Machine-learning estimates, not calculations

Crystal  Theory  Remark  Interfacial work of separation [J/m²]
orthorhombic NiGe(001)/monoclinic NbSe3(001) interface  ML-r²SCAN+rVV10  -  0.98
cubic FeNi3(110)/hexagonal PdTe(10-10) interface  ML-r²SCAN+rVV10  -  2.46
tetragonal Mo3B2(100)/tetragonal Sr4P2O(001) interface  ML-r²SCAN+rVV10  this method failed a lab check: work of separation  2.25
hexagonal Ti2InN(0001)/cubic CoAl(110) interface  ML-r²SCAN+rVV10  -  4.86